Approximate values from a learned model for possibly hypothetical materials (not first-principles results)

ML-DFT (r2SCAN) run on Ti₂AgCs₅O₇ in P2₁, no. 4, (101) surface plane finished: ionization potential = 3.20 eV
ML-DFT-PBEsol run on CaInTiN3 in Cc, (010) surface finished: ionization potential = 4.06 eV
ML-DFT (r2SCAN) run on Hf3N4 in P2/c, (10-1) surface finished: ionization potential = 4.70 eV
ML-r2SCAN+rVV10 run on TiBa₂O₄ in P4₃22, no. 95, (110) surface plane finished: ionization potential = 4.42 eV
ML-DFT (r2SCAN) run on In₁₆BaMn₇Br₃₂ in C2/m, no. 12, (101̄) surface plane finished: ionization potential = 5.30 eV
ML-DFT (r2SCAN) run on KP3O8 in P-3, (0001) surface finished: ionization potential = 5.89 eV
ML-DFT (r2SCAN) run on In27P26N in F-43m, (100) surface finished: ionization potential = 5.10 eV
ML-DFT (r2SCAN) run on AlCdCuTe₃ in Cm, no. 8, (010) surface plane finished: ionization potential = 5.04 eV
ML-DFT (r2SCAN) run on MgGeO₂ in R3̄m, no. 166, (101̄4) surface plane finished: ionization potential = 4.29 eV
ML-r2SCAN+rVV10 run on Ga2SiTe in I-42d, (110) surface finished: ionization potential = 4.99 eV
ML-r2SCAN+rVV10 run on ordered MnSe₀.₅S₀.₅ in Pmma, no. 51, (001) surface plane finished: ionization potential = 5.69 eV
ML-DFT (r2SCAN) run on AgHBr₂ in I4/mcm, no. 140, (103) surface plane finished: ionization potential = 6.38 eV